Predictions of a model fitted to DFT (not simulated directly)

Compound; Symmetry; Theory; Enthalpy of formation [eV/atom]
KSrPS4; Pnma; ML-r2SCAN+rVV10; -1.36
PrScGe2O7; P2_1/c; ML-r2SCAN+U; -2.86
ZrWO3; R3c; ML-r2SCAN+U; -2.66
Nb5Au4Ni; P4/mmm; ML-DFT (r2SCAN); -0.16